Surrogate-model predictions

When a film of Cu3AsS4(010) on cubic ZrO2(111) is calculated with ML-r²SCAN+rVV10, the interfacial work of separation is 0.66 J m⁻².
We ran ML-r²SCAN+rVV10 on a film of SrSb2O6(10-12) on c-BN(110) and found that its interfacial work of separation is 1.37 J m⁻².
When Sc(0001)/WSi2(110) (molybdenum disilicide structure) is calculated with ML-r²SCAN+rVV10 (remark: this method has passed no lab check, and failed one on pairs that react), the interfacial work of separation is 3.73 J m⁻².
When a film of LaCd(100) on CaCd2Sb2(0001) is calculated with ML-r²SCAN+rVV10 (remark: this method failed a lab check: work of separation), the interfacial work of separation is 1.81 J m⁻².
When a film of Co2AlSi2(11-20) on InI(001) is calculated with ML-r²SCAN+rVV10 (remark: this method failed a lab check: work of separation), the interfacial work of separation is 0.81 J m⁻².
We ran ML-r²SCAN+rVV10 on Pm-3m YPt3(110) on P-6m2 LiPd(10-10) and found that its interfacial work of separation is 3.68 J m⁻².
We ran ML-r²SCAN+rVV10 on a film of PdTe(0001) on Bi3Se4(0001) and found that its interfacial work of separation is 0.75 J m⁻².
When P6/mmm TaB2(10-12) on Pm-3m LaPd3(110) is calculated with ML-r²SCAN+rVV10, the interfacial work of separation is 3.52 J m⁻².
When P4/mmm BaNb4O6(100) on P4/nmm AgLaOS(102) is calculated with ML-r²SCAN+rVV10 (remark: this method failed a lab check: work of separation), the interfacial work of separation is 1.46 J m⁻².
When a film of SnSb2Te4(0001) on triclinic HfZrO4(001) [baddeleyite (001)] is calculated with ML-r²SCAN+rVV10, the interfacial work of separation is 0.35 J m⁻².
When a film of Cu2WS4(001) on cubic ZnS(100) is calculated with ML-r²SCAN+rVV10, the interfacial work of separation is 0.42 J m⁻².
We ran ML-r²SCAN+rVV10 on a film of CaAg(010) on Zn(10-10) and found that its interfacial work of separation is 1.56 J m⁻².
We ran ML-r²SCAN+rVV10 on a film of VTc(111) on Y5Ge3(0001) and found that its interfacial work of separation is 3.27 J m⁻².
When Cmcm Fe3Al2Si4(001) on P4/mmm TiAl(001) is calculated with ML-r²SCAN+rVV10, the interfacial work of separation is 4.4 J m⁻².
When a film of MoP(0001) on Sn(100) is calculated with ML-r²SCAN+rVV10, the interfacial work of separation is 4.01 J m⁻².
When Pm-3m YAg(111) on P63/mmc AuSn(0001) is calculated with ML-r²SCAN+rVV10, the interfacial work of separation is 3.33 J m⁻².
When P63/mmc Pt2B(0001) on Fd-3m C(111) is calculated with ML-r²SCAN+rVV10 (remark: this method failed a lab check: work of separation), the interfacial work of separation is 4.37 J m⁻².
When a film of MgAu(111) on P(010) is calculated with ML-r²SCAN+rVV10 (remark: this method failed a lab check: work of separation), the interfacial work of separation is 0.88 J m⁻².
We ran ML-r²SCAN+rVV10 on a film of Re(0001) on Fe3Al(100) and found that its interfacial work of separation is 4.78 J m⁻².
We ran ML-r²SCAN+rVV10 on a film of CuPN2(101) on Sr2TiO4(001) and found that its interfacial work of separation is 1.5 J m⁻².
When a film of FePd(101) on Ba2PCl(10-14) is calculated with ML-r²SCAN+rVV10 (remark: this method failed a lab check: work of separation), the interfacial work of separation is 1.41 J m⁻².
When P63/mmc Hf2S(0001) on P-62m TaN(10-11) is calculated with ML-r²SCAN+rVV10, the interfacial work of separation is 4.55 J m⁻².
When a film of YPt2(110) on CoSb3(110) is calculated with ML-r²SCAN+rVV10 (remark: this method failed a lab check: work of separation), the interfacial work of separation is 2.53 J m⁻².
We ran ML-r²SCAN+rVV10 on a film of YB4(001) on NiSi3P4(100) (remark: this method failed a lab check: work of separation) and found that its interfacial work of separation is 2.62 J m⁻².
We ran ML-r²SCAN+rVV10 on a film of Bi4Se3(0001) on Sr2NBr(10-11) (remark: this method failed a lab check: work of separation) and found that its interfacial work of separation is 0.46 J m⁻².
When a film of LaMg3(110) on KBr(110) is calculated with ML-r²SCAN+rVV10 (remark: this method failed a lab check: work of separation), the interfacial work of separation is 0.36 J m⁻².
We ran ML-r²SCAN+rVV10 on a film of HfSe3(001) on NaMgF3(001) and found that its interfacial work of separation is 0.24 J m⁻².
We ran ML-r²SCAN+rVV10 on P63/mmc Tc(0001) on R-3 La4Ti3O12(01-12) (remark: this method failed a lab check: work of separation) and found that its interfacial work of separation is 1.36 J m⁻².
We ran ML-r²SCAN+rVV10 on Ta(110)/Sc2Si2O7(110) (thortveitite structure) (remark: this method failed a lab check: a work of adhesion's change between two substrates) and found that its interfacial work of separation is 1.58 J m⁻².
When a film of BiTi8O7(010) on SrAgP(0001) is calculated with ML-r²SCAN+rVV10 (remark: this method failed a lab check: work of separation), the interfacial work of separation is 1.35 J m⁻².
When Zn(0001) on CaSnO3(001) (orthorhombic perovskite structure) is calculated with ML-r²SCAN+rVV10 (remark: this method failed a lab check: a work of adhesion's change between two substrates), the interfacial work of separation is 1.02 J m⁻².
When a film of Nb(100) on Ta2C(01-11) is calculated with ML-r²SCAN+rVV10, the interfacial work of separation is 4.09 J m⁻².